According to ML-r²SCAN, the La4Rh3–diamond(111) interface has an interface energy per unit area of 3.03 J/m2.

According to ML-r²SCAN, the (112) surface plane of CuPd3Ca4 (P4/mmm, tetragonal) has a work function Φ of 2.82 eV.

At the ML-r²SCAN+rVV10 level, ScN5H27B3 (P63, hexagonal) shows a hole effective mass m_h* of 4.5 mₑ.

At the ML-r²SCAN level, InZn5Ba2 (Cmcm, orthorhombic) shows an estimated band gap of 0.00 eV.

According to ML-r²SCAN+D4, the (010) surface plane of Sc2SrO4 (Cmcm, orthorhombic) has an ionization energy of 4.99 eV.

According to ML-r²SCAN, the (311) surface plane of InCu2Pd2 (P4/mbm, tetragonal) has a H adsorption energy (r2SCAN) of -0.42 eV.

At the ML-r²SCAN+rVV10 with HSE06 band edges level, Si_{N} in PtN2S2 (C2/m, monoclinic) (remark: further charges may be stable) shows a charge-state transition level (0/+1) referenced to the VBM of 1.88 eV.

According to ML-HSE, Ni3Sr4O10 (P21/c, monoclinic) has an estimated band gap of 2.47 eV.

At the ML-r²SCAN+rVV10 level, 2L-RhPtSe4 (remark: this method failed a lab check) shows a work of adhesion (W_ad) of 0.622 J/m2.

At the ML-r²SCAN level, Al5Pd3 (R-3m, rhombohedral) shows an estimated band gap of 0.00 eV.

At the ML model of the study of a defect (r²SCAN+rVV10, against HSE06's band edges) level, Li_{i} in GaSi3Sb (Cc, monoclinic) (remark: further charges may be stable) shows an E_f(defect) at E_F = (E_V + E_C)/2 for the most favorable chemical potentials of 0.63 eV.

At the ML-r²SCAN with HSE06 band edges level, O_{i} in NbKO3 (P4mm, tetragonal) (remark: further charges may be stable) shows a charge-state transition level (0/+1) referenced to the VBM of 1.06 eV.

According to ML-r²SCAN+rVV10, Sn2Ba3K2S8 (Aea2, orthorhombic) has a modulus of rigidity (G) of 14.7 GPa.

According to ML-r²SCAN+rVV10 with HSE06 band edges, a Bi2TeO5(100)/barium stannate (100) heterostructure, lattice match 2 has a VBO (film relative to the substrate) of 0.82 eV.

At the ML-r²SCAN level, a neutral Mn vacancy in YMnCr4Ge2 (R-3m) (Mn-rich) shows a defect formation energy of 0.98 eV.

According to ML-r²SCAN+rVV10, MgBaSb2 (P4/nmm, tetragonal) has a modulus of rigidity (G) of 25.4 GPa.